Neural-network predictions for known or invented materials (not first-principles results).

ML-HSE06 gives Cu<sub>10</sub>Al<sub>11</sub>SiO<sub>23</sub>(OH) (Pm) a high-frequency relative permittivity of 3.80.
ML-r2SCAN+U and HSE06 gives LiVF<sub>6</sub> (Cmme) a high-frequency relative permittivity of 2.35.
ML-HSE06 gives ZnBeO<sub>2</sub> (P-4m2) a high-frequency relative permittivity of 3.39.
ML-HSE06, on the structure from r2SCAN+U gives Ga<sub>3</sub>CrO<sub>6</sub> (Amm2) a high-frequency relative permittivity of 3.87.